A fitted model's guesses for materials that may not exist:

According to ML-r2SCAN with HSE06 band edges, NbTe2 on O-terminated diamond(110) (remark: this method failed a lab check) has an n-type Schottky barrier height of 3.0 eV. At the ML-r2SCAN with HSE06 band edges level, the PdGe/AlN(000-1) interface (remark: this method failed a lab check) shows an n-type Schottky barrier height of 3.0 eV. At the ML-r2SCAN with HSE06 band edges level, the Mo$_{2}$N/Ge(001) interface (remark: this method failed a lab check) shows an n-type Schottky barrier height of 0.6 eV. At the ML-r2SCAN with HSE06 band edges level, the InP$_{3}$/AlGaN$_{2}$(000-1) interface (remark: this method failed a lab check) shows an n-type Schottky barrier height of 1.5 eV.